Task: estimate the ML-r2SCAN+U result for BiFePtO$_{6}$ (P$\bar{3}$1c) (at T = 300 K).
Answer: lattice thermal conductivity (c) 10.8 W/(m K)